Calculated results with some random noise added

We ran approximate HSE06 on the N_C-S_C complex in 4H-SiC (remark: at or just beyond a band edge in HSE06) and found that its thermodynamic charge transition level (0/-1) from the valence band is 3.44 eV.
When Sn on Si's site next to interstitial Fe in Si-I is calculated with approximate HSE06, the transition level above valence band (+1/0) is 0.59 eV.
We ran approximate HSE06 on a Be_B substitution in h-BN (P63/mmc) and found that its thermodynamic 0/-1 level above the valence band is 0.65 eV.
We ran approximate HSE06 on a single C atom replacing N and one O atom in place of a host N atom side by side in orthorhombic Si2N2O (remark: C_N–O_N(0) has rearranged away from the named sites) and found that its (0/-2) level measured from the valence band maximum is 4.95 eV.
When molybdenum in place of one indium atom paired with zirconium on the indium site in bixbyite In2O3 is calculated with approximate HSE06, the +3/+2 level, VBM-referenced is 1.96 eV.
When a complex of an empty O lattice site and the N-on-O substitution at nearest-neighbour separation in monoclinic HfO2 is calculated with approximate HSE06, the ε(0/-1) above the valence band maximum is 4.18 eV.
We ran approximate HSE06 on the 1NN complex of an empty O lattice site with the Sn-on-Zn substitution in wurtzite ZnO (P63mc) (remark: Sn_Zn–v_O(+4) may not be converged) and found that its ε(+4/+2) − E_V is 0.12 eV.
When Ga at a site normally held by Hf next to an extra H atom between lattice sites in HfZrO4 (Pc) (an ordered alloy) is calculated with approximate HSE06, the 0/-2 thermodynamic level (from VBM) is 5.13 eV.
When substitutional O on the As site next to the Si_Ga substitutional defect in zinc-blende GaAs is calculated with approximate HSE06, the thermodynamic +2/0 level above the valence band is 0.23 eV.
We ran approximate HSE06 on the N_O-N_O pair in rutile GeO2 (P42/mnm) and found that its E(0/-1) − E_VBM is 2.12 eV.
When the Mg_Si-Na_i complex in α-quartz SiO2 is calculated with approximate HSE06, the 0/-1 level relative to the VBM is 2.73 eV.
We ran approximate HSE06 on a nearest-neighbor pair of yttrium replacing an aluminum atom and a F_O substitution in α-Al2O3 (remark: some electrons of F_O–Y_Al(-2) may be the host's own) and found that its (-1/-2) level measured from the valence band maximum is 7.7 eV.
We ran approximate HSE06 on Y on Hf's site next to interstitial H in HfSiO4 (I41/amd) and found that its thermodynamic charge transition level (0/-2) from the valence band is 4.95 eV.
When the Ga_Mg substitutional defect with Ti at a site normally held by Mg as its nearest neighbour in B1 MgO is calculated with approximate HSE06, the +3/+2 thermodynamic level (from VBM) is 2.65 eV.
We ran approximate HSE06 on a single Si atom replacing Zr and Nb substituting for Zr on neighbouring sites in monoclinic ZrO2 (P21/c) and found that its ε(+2/+1) referenced to the valence band edge is 1 eV.
We ran approximate HSE06 on a vacancy of As next to a vacancy of Ga in CuAu-I ordered InGaAs2 (P-4m2) (an ordered alloy) (remark: at or just beyond a band edge in HSE06) and found that its position of the +1/0 level above the VBM is -0.09 eV.